Within ML-r2SCAN, Y4AgIn [No. 123] is found to have a cohesion energy of 3.9 eV/atom.
Within ML-r2SCAN+rVV10, Na3NpSn2Te6 [No. 12] is found to have a cohesion energy of 3.3 eV/atom.
Hf7Ta8NbIn2C17 [No. 66] was studied in ML-r2SCAN, where its cohesion energy equals 7.8 eV/atom.
Within ML-r2SCAN+rVV10, Na3Ca2Nb5P2S27 [No. 11] is found to have a cohesion energy of 4.4 eV/atom.